Surrogate-model predictions

Task: estimate the estimated HSE06 hybrid DFT result for Y replacing Ca complexed with the Na interstitial (Y<sub>Ca</sub>–Na<sub>i</sub>) in alpha-calcium difluoride (remark: shallow levels aren't counted).
Answer: transition level above valence band (+2/0) 8.07 eV

Task: estimate the surrogate HSE06 hybrid DFT result for Ag replacing Zr complexed with N replacing O (Ag<sub>Zr</sub>–N<sub>O</sub>) in monoclinic zirconium(IV) oxide [P2<sub>1</sub>/c].
Answer: binding energy (positive if they attract) (Ag_Zr(-1) + N_O(+3) → Ag_Zr–N_O(+2)) 3.44 eV

Task: estimate the ML-estimated HSE06 hybrid DFT result for Sr replacing Al complexed with the O interstitial (Sr<sub>Al</sub>–O<sub>i</sub>) in aluminium nitride.
Answer: binding energy (positive if they attract) (Sr_Al(+1) + O_i(+1) → Sr_Al–O_i(+2)) 0.9 eV

Q: What does ML-estimated HSE06 hybrid DFT give for Cl replacing As complexed with Se replacing As (Cl<sub>As</sub>–Se<sub>As</sub>) in gallium monoarsenide?
A: The binding energy (positive if they attract) (Cl_As(+2) + Se_As(+1) → Cl_As–Se_As(+3)) is -0.48 eV.

Task: estimate the ML-predicted HSE06 hybrid DFT result for Cd replacing Si complexed with Mn replacing Si (Cd<sub>Si</sub>–Mn<sub>Si</sub>) in hafnium(IV) silicate [I4<sub>1</sub>/amd] (remark: shallow levels aren't counted).
Answer: transition level below conduction band (+1/0) 6.05 eV

Q: What does ML-predicted HSE06 hybrid DFT give for Ti replacing Ga complexed with the Ni interstitial (Ti<sub>Ga</sub>–Ni<sub>i</sub>) in CuAu-I ordered In<sub>0.5</sub>Ga<sub>0.5</sub>As (modeled as an ordered alloy)?
A: The binding energy (positive if they attract) (Ti_Ga(+1) + Ni_i(0) → Ti_Ga–Ni_i(+1)) is 0.13 eV.

Q: What does ML-predicted HSE06 hybrid DFT give for I replacing N complexed with Ti replacing Si (I<sub>N</sub>–Ti<sub>Si</sub>) in β-trisilicon tetranitride [P6<sub>3</sub>/m]?
A: The binding energy (positive if they attract) (Fermi level at mid-gap) is 1.45 eV.

Q: What does ML-estimated HSE06 hybrid DFT give for C replacing O complexed with Ca replacing In (C<sub>O</sub>–Ca<sub>In</sub>) in cubic diindium trioxide?
A: The binding energy (positive if they attract) (C_O(+2) + Ca_In(-1) → C_O–Ca_In(+1)) is 1.18 eV.

Task: estimate the ML-estimated HSE06 hybrid DFT result for Ti replacing Hf complexed with the Ni interstitial (Ti<sub>Hf</sub>–Ni<sub>i</sub>) in monoclinic hafnium(IV) oxide [P2<sub>1</sub>/c].
Answer: binding energy (positive if they attract) (between neutral defects) 0.58 eV

Q: What does ML-predicted HSE06 hybrid DFT give for Fe replacing Ti complexed with Ge replacing Sr (Fe<sub>Ti</sub>–Ge<sub>Sr</sub>) in tetragonal strontium titanium trioxide [I4/mcm]?
A: The binding energy (positive if they attract) (Fe_Ti(-2) + Ge_Sr(0) → Fe_Ti–Ge_Sr(-2)) is 0.17 eV.

Q: What does estimated HSE06 hybrid DFT give for Hf replacing Sn complexed with La replacing Sn (Hf<sub>Sn</sub>–La<sub>Sn</sub>) in rutile tin(IV) oxide [P4<sub>2</sub>/mnm]?
A: The binding energy (positive if they attract) (between neutral defects) is 0.39 eV.

Task: estimate the ML-HSE06 hybrid DFT result for Sn on Al's site next to Y on Al's site in alpha-Al2O3 [R-3c] (remark: shallow levels aren't counted).
Answer: transition level above valence band (-2/-3) 8.1 eV